Read every value below as a machine-learned estimate of what the stated method would give, not as a calculation or measurement. Some random noise has been added.

The estimated DFT-r2SCAN segregation energy (dopant energy at the best interface site minus that inside the semiconductor) for a single Zn atom replacing Si sitting between the amorphous Ga2O3 film and the Si3Ge(001) surface (remark: an idealized interface; a learned potential made the glass) is about -1.18 eV.
For the best-site segregation energy (interface minus semiconductor interior) of the N-on-Si substitution at the interface of V2H on Si(001) (remark: an idealized interface), estimated DFT-r2SCAN yields about -3.3 eV.
Estimated relaxed work of adhesion for a film of In(101) on ZrO2(101) (tetragonal zirconia structure) with H at 7.9 atoms per nm² at the interface (remark: not checked against measurements) (estimated DFT-r2SCAN): about 0.0 J m⁻².
Estimated E$_{bind}$ (neutral pair from neutral constituents, positive = bound) for the (Sr$_{Si}$ + Sc$_{i}$) complex in zinc-blende SiGe (an ordered alloy) (estimated DFT-HSE06): about 2.7 eV.
Within estimated DFT-HSE06, the capture energy (drop in energy on adding one neutral interstitial to the neutral cluster) for a complex of one vacancy and four C on adjoining lattice sites in diamond-cubic Ge after capturing a single Zn interstitial comes to 4.72 eV.
In the case of Re on Ga's site next to interstitial Pd in zinc-blende GaAs (F-43m), the binding energy E_b for neutral pair from neutral constituents (positive means attraction) from estimated DFT-HSE06 is 0.9 eV.
The entry for TiAl-terminated Ti3AlN(001) (antiperovskite structure) coated with Ta(110), with Cr at a dose of 7.4e14 cm^-2 at the boundary (remark: not checked against measurements) records the estimated DFT-r2SCAN work of adhesion (energy per area to part the interface into relaxed surfaces, leaving the impurity where the energy is lower) as about 3.8 J m⁻².
For interstitial Ni next to interstitial Ti in cubic BAs (F-43m), the complex binding energy for neutral defects (> 0 is attractive) at the estimated DFT-HSE06 level of theory is 1.3 eV.
Turning to an interface between RhGa and Si(001) containing the B interstitial (remark: an idealized interface), the estimated DFT-r2SCAN segregation energy (minimum dopant energy over interface sites minus its energy within the semiconductor) amounts to -2.96 eV.
Note that the estimated DFT-HSE06 binding energy (positive if they attract) (between neutral defects) for O at the Ge position next to Cr at an interstitial site in zinc-blende Si0.5Ge0.5 (F-43m, #216, chemically ordered alloy) is 2.1 eV.
The value we adopt for the estimated DFT-r2SCAN segregation energy (final minus initial energy as the dopant leaves the semiconductor interior for the best interface site) of one N atom in an interstitial position at the interface between amorphous AlO1.29N0.14 and Si(001) (remark: an idealized interface; a learned potential made the glass) is -1.2 eV.
Turning to a vacancy of Sb next to Na on Ga's site in zinc-blende GaSb (F-43m), the estimated DFT-HSE06 pair binding energy (neutral pair from neutral constituents, positive = bound) amounts to about 2.3 eV.
For a vacancy of O next to Sr on La's site in hexagonal La2O3 (P-3m1), the estimated DFT-HSE06 pairing energy (positive = bound) for neutral defects is 3.8 eV.
For the Cu(111)/In2O3(01-12) (corundum structure) junction incorporating 0.57 ML of N (remark: this method failed a lab check: a work of adhesion's change between two substrates), the estimated r²SCAN+rVV10 separation energy per unit area (after relaxation, impurity kept on the side that minimizes the energy) is 0.4 J m⁻².
